A fitted model's guesses for real and hypothetical materials (not calculations)

| Crystal | Space group | Case | Functional | Remark | Result |
|---|---|---|---|---|---|
| Sr$_{2}$Al$_{2}$SiNi$_{6}$Ir$_{2}$ | #12 | - | ML-r²SCAN | - | plasma frequency 2.79 eV |
| WSe$_{2}$(0001) with a NaI(100) overlayer | - | - | ML-r2SCAN+rVV10 | this method failed a lab check | work of separation 0.24 J/m² |
| SrBaGeF$_{8}$ | #61 | - | ML-r²SCAN | - | mean electron effective mass 0.67 electron masses |
| MgMn3Cd16S20 | Pnma | (100) surface, from the bulk band edges | ML-r2SCAN+rVV10 | - | ionization potential 5.94 eV |
| GaCs$_{3}$P$_{2}$ | #14 | temperature: 300 | ML-r2SCAN+rVV10 | - | mean lattice thermal conductivity with one isotope of each element at 300 K by the Boltzmann equation in r2SCAN 0.36 W/(m K) |
| Si$_{0.51}$Mg$_{0.34}$Sc$_{0.15}$O$_{1.212}$N$_{0.248}$ glass | - | - | ML-r²SCAN | a learned potential made the glass | formation energy -2.69 eV/atom |
| cubic ZrO$_{2}$(111) with a TaNi$_{2}$(001) overlayer | - | - | ML-r2SCAN+rVV10 | this method failed a lab check | work of separation 1.83 J/m² |
| ordered Sr$_{1.5}$Ca$_{0.5}$Ge | #72 | (011) surface, from the bulk band edges | ML-HSE | - | ionization potential 3.11 eV |
| W$_{15}$GeB$_{16}$ | #5 | - | ML-r²SCAN | - | formation energy -0.27 eV per atom |
| CaTaMn2 | Fm-3m | (110) surface | an ML model of the study of adsorption in HSE06 (starting from r2SCAN's structures) | - | adsorption energy of CO by HSE06 -2.32 eV |
| Zn$_{3}$Pd$_{2}$S | #4 | (001) surface | ML-r2SCAN+rVV10 | - | work function 4.75 eV |
| HfNiO3 | R-3 | - | ML-r2SCAN+rVV10 | - | mean electron effective mass 9.1 electron masses |
| Al$_{2}$PtSc | #63 | - | ML-r²SCAN | - | shear modulus 68 GPa |
| Li2TlAsBr6 | R-3 | - | ML-r2SCAN+rVV10 | - | mean electron effective mass 0.76 electron masses |
| ordered Hf$_{2}$In$_{0.5}$Ga$_{0.5}$Ru | #125 | (100) surface | ML-r²SCAN | - | surface energy 1.92 J/m² |
| 59.5SnO$_{2}$·26.6Ga$_{2}$O$_{3}$·13.9WO$_{3}$ glass | - | - | ML-r2SCAN+rVV10 | a learned potential made the glass | Young's modulus 114 GPa |